All results below come from a machine-learned surrogate that estimates what the named method would give; none is a calculation or measurement. Some random noise has been added.

ML-estimated r²SCAN puts the dopant segregation energy (positive if the dopant prefers the semiconductor interior to every interface site) for the Ti_i defect at the plane of contact between Ta and SiGe(110) (remark: an idealized interface) at -2.7 eV.
The ML-estimated r²SCAN interface segregation energy for the Na interstitial at the Si(100) face beneath a layer of a-La2O3 (remark: an idealized interface; a learned potential made the glass) is -2.3 eV.
System: the molybdenum-tungsten pair (Moᵢ–Wᵢ) in bromellite (BeO); functional: ML-estimated HSE06; binding energy Eb (positive means attraction) for neutral defects: 0.9 eV.
For orthorhombic perovskite-type CaTiO3(100) coated with Rh(001), with 3.7 atoms of C per square nanometre at the boundary (remark: this method failed a lab check: a work of adhesion's change between two substrates), the ML-estimated r2SCAN+rVV10 relaxed separation work is 0.8 J m-2.
The ML-estimated HSE06 result for the neutral-interstitial binding energy of one Au atom in an interstitial position bound to a vacancy whose nearest neighbours include four Sb in silicon (Si) is 2.2 eV.
ML-estimated r²SCAN | the Cu_i defect at the buried interface of Y2In-covered SiGe(100) (remark: an idealized interface) | interfacial segregation energy (energy at the preferred interface site, taking the semiconductor interior as zero) | -2.3 eV
At the ML-estimated r²SCAN level, the interfacial segregation energy (energy at the preferred interface site, taking the semiconductor interior as zero) for an interstitial S atom at the plane of contact between WGe2 and Si(111) (remark: an idealized interface) is -2.6 eV.
Estimated relaxed separation work for the Ni(111)/ZrO2(111) (baddeleyite type) interface after the addition of an amount of S equivalent to 0.45 ML (remark: this method failed a lab check: a work of adhesion's change between two substrates) (ML-estimated r2SCAN+rVV10): 0.47 J m-2.
Note that the ML-estimated HSE06 association energy for neutral defects (energy cost of separating the pair) for the Wᵢ-S_As associate in cubic boron arsenide (#216) is 1.1 eV.
This section concerns a single Bi atom replacing Si at the interface of LaSi (FeB type) on SiGe(100) (remark: an idealized interface), whose segregation energy per atom (most stable interface position minus a position inside the semiconductor) in ML-estimated r²SCAN is -1.84 eV.
In this work, the binding energy E$_{b}$ (positive if bound) for neutral pair from neutral constituents for Cu on Be's site next to Nb on Be's site in wurtzite BeO (P63mc) at the ML-estimated HSE06 level is 7.3 eV.
